K₅CuP₂ (R3c, #161); ML-r²SCAN+rVV10; shear modulus 8.8 GPa
amorphous As₇₃Te₂₇; ML-r²SCAN+D3 (remark: a learned potential made the glass); formation energy 0.11 eV/atom
Ni(001)/CdF₂(110) interface; ML-r²SCAN+rVV10 with HSE06 band edges; electron barrier 0.55 eV
NiHf2O6 (Pbcn); ML-r²SCAN+U; hole mass 3.8 m_e
BaMnTaN₃ (P2₁, #4), Ta on the N site; ML-r²SCAN with HSE06 band edges (remark: further charges may be stable); transition level above valence band (0/-1) 1.76 eV
Y₃BiSe₆ (P2₁/m, #11); ML-r²SCAN+rVV10; shear modulus 26.7 GPa
Sb₂O₂BrCl (P4mm, #99); ML-r²SCAN+rVV10; bulk modulus 41.5 GPa
CuGaS₂(110) on top of Sr₄As₂O(001); ML-r²SCAN+rVV10 with HSE06 band edges; valence offset (film less substrate) -0.63 eV
Na2PdW2O7 (C2/c); ML-HSE06; predicted band gap 2.55 eV
TiAl/6H-SiC(0001) interface; ML-r2SCAN; interface energy 0.76 J/m²
Ir(100)/PtS₂ monolayer junction; ML-r²SCAN+rVV10 with HSE06 band edges (remark: this method failed a lab check); electron barrier 1.27 eV
(001)-oriented IrCu₂Ga₇ surface (P4/mnc, #128); ML-r2SCAN; surface energy 1.02 J/m²
NiBBi (C2/m); ML-r²SCAN+rVV10; bulk modulus 57 GPa
cubic titanium pyrophosphate (Pa3̄, #205); ML-r2SCAN; shear modulus 59 GPa
YOF (yttrium oxyfluoride) (P4₂/m, #84); ML-HSE06; predicted band gap 6.77 eV
amorphous Co74Bi26; ML-r2SCAN (remark: a learned potential made the glass); density 9.71 g/cm³
ZrV₂CoMoO₁₁ (Cmcm, #63), at 300 K; ML-r²SCAN+U; isotopically pure lattice thermal conductivity 3.05 W/(m K)
Sr₆Mg₆InAgPt₄ (Pnma, #62); ML-r2SCAN; formation energy -0.62 eV per atom
Mn₃Re₃B₁₃ (R3m, #160); ML-r2SCAN; formation energy -0.28 eV per atom
Mg₂Mn₃O₇ (P1̄, #2); ML-r²SCAN+U; mean electron effective mass 2.48 electron masses
Co₂NiGeBiC (Fm3̄m, #225); ML-r2SCAN; mean linear thermal expansion at 300 K 13.2 ppm/K
(111)-oriented KMg₂Cl₅ surface (Cmcm, #63); an ML model of the study of adsorption in HSE06+D4 (starting from r²SCAN+rVV10's structures); adsorption energy of CO by HSE06+D4 -0.29 eV
CaHf2Sn4 (I4/mmm); ML-r2SCAN; bulk modulus 75 GPa
K₃Y₂SbTe₆ (C2/m, #12); ML-r2SCAN; predicted band gap 2.18 eV
monolayer SnS2 on Cd(0001); ML-r²SCAN+rVV10 with HSE06 band edges (remark: this method failed a lab check); electron barrier 0.12 eV
NbPSe₄ (P1̄, #2), at 300 K; ML-r²SCAN+rVV10; isotopically pure lattice thermal conductivity 2.28 W/(m K)
HfPdAg (C2/m, #12); ML-r²SCAN, from the Fermi surface; mean plasma frequency 4.09 eV
NaBa₄SrSi₈B₄O₂₈ (Pbcm, #57); ML-PBEsol; formation energy -2.86 eV per atom
RbCr₃S₃ (P6₃/m, #176); ML-r2SCAN; mean linear thermal expansion at 300 K 20.9 ppm/K
Al₃Cu₃Ge₂Te₃S₅ (Ama2, #40), Al on the S site; ML-r²SCAN+rVV10 with HSE06 band edges (remark: further charges may be stable); transition level above valence band (0/-1) 0.80 eV
Ca₅Si₂N₆ (C2/m, #12), H in an interstitial position, in the growth that favours it most; ML-r²SCAN with HSE06 band edges (remark: further charges may be stable); formation energy with Fermi level in mid gap 1.00 eV
P-43m Cu3TaS4(100) on P21/m ZrSe3(101); ML-r²SCAN+rVV10 with HSE06 band edges; valence offset (film less substrate) -0.26 eV